Compound  Symmetry  Method  Imaginary part of the interband dielectric function at 1.5 eV
AlPdCu  P4/mmm  ML-r2SCAN  9
ZrTi₂V₃Os₃  I4/mmm  ML-r2SCAN  34
CuAu₂Ga₆  I4/mmm  ML-r2SCAN  19
YNiAlSi  Cmcm  ML-r2SCAN  16
Sr4Mg3Nb  R-3m  ML-r2SCAN  15
CoRhGe₂  P2₁/m  ML-r2SCAN  22
ScCo₂GeB  I4mm  ML-r2SCAN  20
V₃Mn₂Tc  P4/mmm  ML-r2SCAN  30